Machine-learning estimates, not calculations

When As2Se3(010) on a Mg2Sn(111) substrate is calculated with ML-estimated r2SCAN+rVV10, the work of separation is 0.57 J/m^2.
We ran ML-estimated r2SCAN+rVV10 on Ti2AlC(0001) on a Sm2O2Te(103) substrate (remark: this method failed a lab check: work of separation) and found that its work of separation is 2.32 J/m^2.
When NdGa2(10-11) on an Y2C3(110) substrate is calculated with ML-estimated r2SCAN+rVV10, the work of separation is 1.99 J/m^2.
When FeAl3Si2(110) on a LaCuO2(11-20) substrate is calculated with ML-estimated r2SCAN+rVV10 (remark: this method failed a lab check: work of separation), the work of separation is 1.28 J/m^2.
When Cmcm ZrSi2(021) on Pmmn RuB2(110) is calculated with ML-estimated r2SCAN+rVV10, the work of separation is 2.78 J/m^2.
When VP(10-10) on a Cs(100) substrate is calculated with ML-estimated r2SCAN+rVV10, the work of separation is 1.06 J/m^2.
When PbO(100) on a K2SO4(001) substrate is calculated with ML-estimated r2SCAN+rVV10, the work of separation is 0.26 J/m^2.
We ran ML-estimated r2SCAN+rVV10 on Hf(0001) on W-ended WC(0001) (tungsten carbide structure) (remark: this method has passed no lab check, and failed one on pairs that react) and found that its work of separation is 4.66 J/m^2.